compound, symmetry, functional, result
MgWO4, No. 12, ML-r²SCAN, electronic permittivity 3.07
Zr3Sn3GeO14, No. 2, ML-r²SCAN+U and HSE06, electronic permittivity 4.17
RaTiOF4, No. 60, ML-HSE, electronic permittivity 2.81
Ba2NdFeO6, No. 225, ML-r²SCAN+U, electronic permittivity 6.33
Ba4Ga2TiSeO12, No. 12, ML-r²SCAN, electronic permittivity by r2SCAN 5.01
CsCO, No. 139, ML-r²SCAN, electronic permittivity 2.84
Ca2BeZn3Cd2Se8, No. 2, ML-r²SCAN, electronic permittivity by r2SCAN 5.86
MnIr(PO4)2, No. 11, ML-r²SCAN+U and HSE06, electronic permittivity 4.51
Ca9Sm2ScRh3Se18, No. 2, ML-r²SCAN, electronic permittivity 7.91
BaC2N4H2, C2/c, ML-r²SCANh, electronic permittivity 2.93
Mn3CoNi3Te3O19, No. 186, ML-r²SCAN+U and HSE06, electronic permittivity 5.21
Zn2GaPN4, No. 31, ML-HSE, electronic permittivity 4.83
Li6Mg6GaAlP8, No. 119, ML-HSE, electronic permittivity 6.73
TaAc3O7, No. 2, ML-r²SCAN, electronic permittivity by r2SCAN 4.30
Sr6Al4Bi2O15, No. 2, ML-HSE, electronic permittivity 3.34
LaP5, P21/m, ML-r²SCAN, electronic permittivity 11.1
LiCu5Si2S8, No. 6, ML-r²SCAN, electronic permittivity by r2SCAN 7.72
SrIn2S2O2, P1, ML-HSE, electronic permittivity 4.43
Pr4VSb3O16, P21/c, ML-HSE, electronic permittivity 3.99
BaSF6, R-3m, ML-HSE, electronic permittivity 2.44
Y3GaO6, No. 148, ML-GGA-PBEsol, electronic permittivity 4.17
BaCdZrO4, No. 107, ML-r²SCAN, electronic permittivity 4.45
Yb2ScTaO6, No. 2, "ML-HSE06, on the structure from r²SCAN", electronic permittivity 6.27
BVO4, No. 9, ML-r²SCAN, electronic permittivity by r2SCAN 3.42